Approximate values from a learned model for materials that may not exist

We ran ML-r2SCAN on LiPbF5 in No. 5 and found that its estimated band-gap energy is 3.37 eV.